Rough figures, taken from calculations and perturbed at random

compound & system & theory & remark & binding energy (positive if they attract) (Fermi level at the conduction band's bottom) [eV] \\
\hline
monoclinic HfO2 & V_Hf vacancy beside W on the Hf site & approximate HSE06 & W_Hf–v_Hf(-4) may not be converged; W_Hf–v_Hf can rearrange into a lower defect; some electrons of W_Hf(-3) may be the host's own; v_Hf(-4) may not be converged & -0.86 \\